Estimated by a model fitted to DFT

crystal & theory & remark & W_sep [J/m^2] \\
\hline
LuRh₂ (110) on top of HfO₂ (010) [Pbca] & estimated r²SCAN+rVV10 & this method failed a lab check: work of separation & 2.02 \\